Estimated by a model fitted to DFT

According to estimated r2SCAN+rVV10, the hexagonal TiB2 (10-11)/pyrite-type PdAs2 (110) interface has a work of separation of 2.33 J/m².
At the estimated r2SCAN+rVV10 level, the cubic LaNi2 (110)/cubic Xe (110) interface (remark: this method failed a lab check: work of separation) shows a work of separation of 0.23 J/m².